Estimates from a network trained on simulations for known or invented materials (not first-principles results).

Compound & Method & Remark & Density [g/cm^3] \\
\hline
amorphous Ge37Te50S13 & ML-r2SCAN+rVV10 & a learned potential made the glass & 5.01 \\
amorphous Al44Si36Mg20 oxide & ML-r2SCAN+rVV10 & a learned potential made the glass & 2.79 \\
amorphous (PbO)0.659(Bi2O3)0.156(BaO)0.185 & ML-r2SCAN+rVV10 & a learned potential made the glass & 7.66 \\
amorphous (ZrO2)0.54(Al2O3)0.168(La2O3)0.146(Ta2O5)0.146 & ML-r2SCAN+rVV10 & a learned potential made the glass & 5.90 \\
amorphous (Nb2O5)0.75(Al2O3)0.18(Y2O3)0.07 & ML-r2SCAN+rVV10 & a learned potential made the glass & 4.23 \\
amorphous B67Si19Sr14 oxide & ML-r2SCAN+rVV10 & a learned potential made the glass & 2.51 \\
amorphous Fe70W12Bi9P9 (at.%) & ML-r2SCAN meta-GGA & a learned potential made the glass & 9.65 \\
amorphous Zn60Si21Mg12W7 oxide & ML-r2SCAN+rVV10 & a learned potential made the glass & 4.76 \\